Surrogate-model predictions

Q: What does surrogate r2SCAN+rVV10 give for a NdPt2 (111)/WC (10-10) stack?
A: The interfacial work of separation is 3.72 J m⁻².

Q: What does surrogate r2SCAN+rVV10 give for an AlB2-type YSi2 (11-20)/MgAg (100) stack?
A: The interfacial work of separation is 1.55 J m⁻².

Task: estimate the surrogate r2SCAN+rVV10 result for P63/mmc AgCoO2(0001) on R-3c GaF3(0001).
Answer: interfacial work of separation 1.39 J m⁻²

Task: estimate the surrogate r2SCAN+rVV10 result for a LuVO4 (110)/CaSnF6 (01-12) stack.
Answer: interfacial work of separation 0.79 J m⁻²

Q: What does surrogate r2SCAN+rVV10 give for a HoAs (100)/BiOF (001) stack (remark: this method failed a lab check: work of separation)?
A: The interfacial work of separation is 0.88 J m⁻².

Task: estimate the surrogate r2SCAN+rVV10 result for P63/mmc MnSb(10-11) on I4/mmm In(001).
Answer: interfacial work of separation 1.41 J m⁻²

Q: What does surrogate r2SCAN+rVV10 give for Fm-3m ScS(100) on P63/mmc NiSb(10-10)?
A: The interfacial work of separation is 1 J m⁻².

Task: estimate the surrogate r2SCAN+rVV10 result for a ScTe (10-13)/NiMnSb (111) stack.
Answer: interfacial work of separation 2.12 J m⁻²

Q: What does surrogate r2SCAN+rVV10 give for an Ag (111)/SrSn (010) stack?
A: The interfacial work of separation is 1.12 J m⁻².

Q: What does surrogate r2SCAN+rVV10 give for a Mg (10-10)/CrB4 (001) stack?
A: The interfacial work of separation is 2.41 J m⁻².

Q: What does surrogate r2SCAN+rVV10 give for Pmmn CuTe(001) on Pna21 ZnSiN2(100) (remark: this method failed a lab check: work of separation)?
A: The interfacial work of separation is 0.43 J m⁻².

Q: What does surrogate r2SCAN+rVV10 give for a Nb3S4 (10-10)/KAlF4 (001) stack (remark: this method failed a lab check: work of separation)?
A: The interfacial work of separation is 0.48 J m⁻².

Q: What does surrogate r2SCAN+rVV10 give for an YPt2 (110)/cubic CdSe (110) stack (remark: this method failed a lab check: work of separation)?
A: The interfacial work of separation is 1.54 J m⁻².

Q: What does surrogate r2SCAN+rVV10 give for Cmcm SrSn(010) on F-43m BAs(110) (remark: this method failed a lab check: work of separation)?
A: The interfacial work of separation is 0.83 J m⁻².

Task: estimate the surrogate r2SCAN+rVV10 result for Pm-3m ZrIr3(100) on Fm-3m Al(100).
Answer: interfacial work of separation 6.71 J m⁻²

Task: estimate the surrogate r2SCAN+rVV10 result for P4/mcc TaTe4(100) on I41/amd Mo2N(001).
Answer: interfacial work of separation 1.63 J m⁻²

Task: estimate the surrogate r2SCAN+rVV10 result for Fm-3m La(111) on P4/mbm Mo3B2(110).
Answer: interfacial work of separation 3.65 J m⁻²

Q: What does surrogate r2SCAN+rVV10 give for R-3m Sr2NBr(10-11) on Immm Na2PtO2(011)?
A: The interfacial work of separation is 0.36 J m⁻².

Task: estimate the surrogate r2SCAN+rVV10 result for Fm-3m Co2FeSi(111) on Im-3m Li(100).
Answer: interfacial work of separation 2.72 J m⁻²

Task: estimate the surrogate r2SCAN+rVV10 result for Pt3Sn (111) on a LaPO4 (001) (monazite structure) substrate (remark: this method failed a lab check: a work of adhesion's change between two substrates).
Answer: interfacial work of separation 0.74 J m⁻²

Task: estimate the surrogate r2SCAN+rVV10 result for a LaRh (001)/YGe3 (010) stack.
Answer: interfacial work of separation 2.87 J m⁻²

Q: What does surrogate r2SCAN+rVV10 give for an Ir3Si (001)/BaF2 (111) stack (remark: this method failed a lab check: work of separation)?
A: The interfacial work of separation is 0.66 J m⁻².

Task: estimate the surrogate r2SCAN+rVV10 result for a Pt2Ge (11-21)/Ti3Al (0001) stack.
Answer: interfacial work of separation 4.45 J m⁻²

Q: What does surrogate r2SCAN+rVV10 give for a Cu3Sn (100)/Tm (10-10) stack?
A: The interfacial work of separation is 2.82 J m⁻².

Q: What does surrogate r2SCAN+rVV10 give for an Ag2SO4 (011)/Ba3V2O8 (01-12) stack?
A: The interfacial work of separation is 1.08 J m⁻².

Task: estimate the surrogate r2SCAN+rVV10 result for a Li (110)/Ba3MgNb2O9 (01-11) stack (remark: this method failed a lab check: work of separation).
Answer: interfacial work of separation 1.55 J m⁻²

Q: What does surrogate r2SCAN+rVV10 give for CuAu (101) on a Sn-terminated SrSnO3 (010) (orthorhombic perovskite structure) substrate (remark: this method failed a lab check: a work of adhesion's change between two substrates)?
A: The interfacial work of separation is 1.3 J m⁻².

Q: What does surrogate r2SCAN+rVV10 give for an AlNbO4 (001)/AlInN2 (100) [wurtzite (11-20)] stack?
A: The interfacial work of separation is 1.15 J m⁻².

Q: What does surrogate r2SCAN+rVV10 give for a CoPt (001)/Nb2AlC (0001) stack?
A: The interfacial work of separation is 5.73 J m⁻².

Task: estimate the surrogate r2SCAN+rVV10 result for a Ti5Se4 (100)/Rb2SnCl6 (111) stack (remark: this method failed a lab check: work of separation).
Answer: interfacial work of separation 0.48 J m⁻²

Task: estimate the surrogate r2SCAN+rVV10 result for Fd-3m HfMo2(100) on I4/mmm BaO2(001) (remark: this method failed a lab check: work of separation).
Answer: interfacial work of separation 5.18 J m⁻²

Task: estimate the surrogate r2SCAN+rVV10 result for a Li (111)/YCu5 (11-21) stack.
Answer: interfacial work of separation 1.92 J m⁻²